Estimated by a model fitted to DFT

## ZrGe₂ (010) on Pd₄S (100)
ML-r2SCAN+rVV10 results
work of separation W_sep: 3.9 J m-2

## KNbO₃ (100) on NdSF (001)
ML-r2SCAN+rVV10 results
work of separation W_sep: 0.5 J m-2

## Ni (111) on CuS (0001)
ML-r2SCAN+rVV10 results
work of separation W_sep: 2.4 J m-2

## Ti (0001) on ScRh₃ (110)
ML-r2SCAN+rVV10 results
work of separation W_sep: 5.7 J m-2

## ZrTe₅ (010) on TaN (10-10) [P-62m]
ML-r2SCAN+rVV10 results
work of separation W_sep: 1.4 J m-2

## AgScO₂ (0001) on MgPSe₃ (0001)
ML-r2SCAN+rVV10 results
work of separation W_sep: 0.9 J m-2

## Zr₃Te (110) on Ni₃Si (110)
ML-r2SCAN+rVV10 results
work of separation W_sep: 5 J m-2

## Pm-3n W(100) on I4/mmm Pa(101)
ML-r2SCAN+rVV10 results
work of separation W_sep: 5 J m-2